According to ML-DFT (r2SCAN), orthorhombic Sc2Ni3 (space group Immm, no. 71) has an unscreened plasma frequency of 3.87 eV.
According to ML-DFT (r2SCAN), triclinic Rb2SrCaF6 (space group P-1, no. 2) has an E_f of -3.66 eV per atom.
At the ML-r2SCAN+rVV10 level, As44Se30Ge26 glass (remark: a learned potential made the glass) shows a density of 4.68 g/cc.
At the ML-DFT (r2SCAN) level, Y6Ti3C4N10O8 (space group C2/c) shows a total (electronic + ionic) dielectric constant of 23.5.
According to ML-r2SCAN+rVV10 with HSE06 band edges, V(Si) in orthorhombic TlSiS2 (space group Pnma, no. 62) (in the growth that favours it most) (remark: further charges may be stable) has a formation energy (EF = Eg/2) of 0.94 eV.
According to ML-DFT (r2SCAN), monoclinic InRh2BO6 (space group Cm, no. 8) has an elastic shear modulus of 75 GPa.
At the ML-HSE06 on a learned potential's paths level, interstitial magnesium diffusion in monoclinic MgV2O6 (space group C2/m, no. 12) (ion charge: 2, path: the easiest) shows a migration barrier of 0.57 eV.
At the ML-DFT (r2SCAN) level, amorphous Fe64Cr13B23 (remark: a learned potential made the glass) shows a formation energy of 0.08 eV per atom.
According to ML-hybrid DFT (HSE06), orthorhombic Be4NiO5 (space group Pca2_1, no. 29) has an optical dielectric constant of 3.32.
According to ML-HSE06+SOC, the Zn0.5Cd0.5Se/InP heterojunction on InP(001) (remark: this method failed a lab check) has a barrier height for electrons going from Zn0.5Cd0.5Se to InP of 0.03 eV.
At the ML-r2SCAN+U level, orthorhombic K2MnP2O7 (space group C222, no. 21) shows a hole effective mass mh* of 17.3 m_e.
At the ML-DFT (r2SCAN) level, tetragonal Be2SnSiSb4 (space group I-4, no. 82) shows an isotropic average of the lattice thermal conductivity tensor at 300 K without isotopic disorder (phonon Boltzmann equation, r2SCAN meta-GGA) of 29.3 W m-1 K-1.